| Formula | Symmetry | System | Functional | Result |
|---|---|---|---|---|
| tetragonal Se4 Si1 Zn2 | I-4, tetragonal | at 300 kelvin | ML-r2SCAN | lattice contribution to thermal conductivity in the isotopically pure limit 8 W/m·K |
| tetragonal Ag1 Al3 As2 S2 | P-4m2, tetragonal | at 300 kelvin | ML-r2SCAN+rVV10 | lattice contribution to thermal conductivity in the isotopically pure limit 3.0 W/m·K |
| YLaNiTe2Se | Cc | at 300 K | ML-r2SCAN+rVV10 | lattice contribution to thermal conductivity in the isotopically pure limit 1.6 W/m·K |
| CdIn2GeP4 | I-4 | - | ML-r2SCAN+rVV10 | mean κ_lat at room temperature with no phonon–isotope scattering (r2SCAN phonon BTE) 22 W/m·K |
| cubic lithium tetrafluoroaurate | I-43m, cubic | at 300 kelvin | ML-r2SCAN | lattice contribution to thermal conductivity in the isotopically pure limit 1.7 W/m·K |
| triclinic Bi8 Co2 O22 Sb2 Se1 | P-1, triclinic | at 300 kelvin | ML-r2SCAN+U | lattice contribution to thermal conductivity in the isotopically pure limit 1.2 W/m·K |
| tetragonal Ba2 Cu2 Hg1 O6 Sr1 | P4/mmm, tetragonal | at 300 kelvin | ML-r2SCAN | lattice contribution to thermal conductivity in the isotopically pure limit 4 W/m·K |
| monoclinic La1 P2 Se6 Tl1 | P21, monoclinic | - | ML-r2SCAN | mean κ_lat at room temperature with no phonon–isotope scattering (r2SCAN phonon BTE) 0.5 W/m·K |
| monoclinic F6 Np1 Tl2 | C2/c, monoclinic | at 300 kelvin | ML-r2SCAN | lattice contribution to thermal conductivity in the isotopically pure limit 0.8 W/m·K |
| Sb5Br2Cl3O5 | P-1 | - | ML-r2SCAN | mean κ_lat at room temperature with no phonon–isotope scattering (r2SCAN phonon BTE) 0.7 W/m·K |
| orthorhombic Ac1 Se12 Y7 | Fdd2, orthorhombic | at 300 kelvin | ML-r2SCAN | lattice contribution to thermal conductivity in the isotopically pure limit 1.4 W/m·K |
| monoclinic As1 Mn1 Na1 | P21/m, monoclinic | - | ML-r2SCAN | mean κ_lat at room temperature with no phonon–isotope scattering (r2SCAN phonon BTE) 3 W/m·K |
| orthorhombic K1 Na1 P2 S6 | Pna21, orthorhombic | at 300 kelvin | ML-r2SCAN+rVV10 | lattice contribution to thermal conductivity in the isotopically pure limit 0.4 W/m·K |
| Mg3WN4 | Pmn21 | - | ML-r2SCAN | mean κ_lat at room temperature with no phonon–isotope scattering (r2SCAN phonon BTE) 41 W/m·K |
| Co2ZrSi Heusler alloy | - | temperature: 300 | ML-r2SCAN+rVV10 | mean κ_lat at room temperature with no phonon–isotope scattering (r2SCAN phonon BTE) 13 W/m·K |
| tetragonal Ca1 Ge1 K2 O4 | I-42m, tetragonal | - | ML-r2SCAN | mean κ_lat at room temperature with no phonon–isotope scattering (r2SCAN phonon BTE) 2.4 W/m·K |
| orthorhombic Ge1 Mg1 S1 | Pmn21, orthorhombic | at 300 kelvin | ML-r2SCAN | lattice contribution to thermal conductivity in the isotopically pure limit 10 W/m·K |
| triclinic H1 I1 O6 Sr2 | P1, triclinic | temperature: 300 | ML-r2SCAN | mean κ_lat at room temperature with no phonon–isotope scattering (r2SCAN phonon BTE) 1.9 W/m·K |
| orthorhombic Ca9 Ce1 Hf6 N18 Zr2 | Cmmm, orthorhombic | at 300 kelvin | ML-r2SCAN | lattice contribution to thermal conductivity in the isotopically pure limit 8 W/m·K |
| trigonal Mn2 Ni1 O8 | P-3, trigonal | temperature: 300 | ML-r2SCAN | mean κ_lat at room temperature with no phonon–isotope scattering (r2SCAN phonon BTE) 2.7 W/m·K |
| monoclinic La1 Na1 P2 Se5 Sn2 | P2/m, monoclinic | temperature: 300 | ML-r2SCAN | mean κ_lat at room temperature with no phonon–isotope scattering (r2SCAN phonon BTE) 0.6 W/m·K |
| rhombohedral Ba2 I1 Sb1 | R-3m, rhombohedral | - | ML-r2SCAN+rVV10 | mean κ_lat at room temperature with no phonon–isotope scattering (r2SCAN phonon BTE) 1.6 W/m·K |
| orthorhombic Be2 Mg1 O3 | Imm2, orthorhombic | temperature: 300 | ML-r2SCAN | mean κ_lat at room temperature with no phonon–isotope scattering (r2SCAN phonon BTE) 52 W/m·K |
| monoclinic Ge1 La1 Rb1 Se4 | P21, monoclinic | - | ML-r2SCAN+rVV10 | mean κ_lat at room temperature with no phonon–isotope scattering (r2SCAN phonon BTE) 0.6 W/m·K |
| tetragonal Na2 O4 Rb2 Ti1 | I-42m, tetragonal | - | ML-r2SCAN+D4 | mean κ_lat at room temperature with no phonon–isotope scattering (r2SCAN phonon BTE) 1.8 W/m·K |
| monoclinic As2 Ga1 In1 S1 Zn1 | Cm, monoclinic | temperature: 300 | ML-r2SCAN | mean κ_lat at room temperature with no phonon–isotope scattering (r2SCAN phonon BTE) 12 W/m·K |
| monoclinic K2 Se7 Te1 Zn5 Zr1 | C2/m, monoclinic | at 300 kelvin | ML-r2SCAN+rVV10 | lattice contribution to thermal conductivity in the isotopically pure limit 0.9 W/m·K |
| triclinic Cu1 Li1 P2 S6 | P-1, triclinic | - | ML-r2SCAN+rVV10 | mean κ_lat at room temperature with no phonon–isotope scattering (r2SCAN phonon BTE) 1.6 W/m·K |
| triclinic K1 Mg4 Rb1 Se12 Y2 Zn4 | P-1, triclinic | at 300 kelvin | ML-r2SCAN+rVV10 | lattice contribution to thermal conductivity in the isotopically pure limit 1.0 W/m·K |
| GaWSe3 | P3 | at 300 K | ML-r2SCAN+rVV10 | lattice contribution to thermal conductivity in the isotopically pure limit 19 W/m·K |
| trigonal O6 Sr1 Th1 W1 | P-31c, trigonal | at 300 kelvin | ML-r2SCAN | lattice contribution to thermal conductivity in the isotopically pure limit 2.9 W/m·K |
| Au7P10I | P-31m | at 300 K | ML-r2SCAN | lattice contribution to thermal conductivity in the isotopically pure limit 3.1 W/m·K |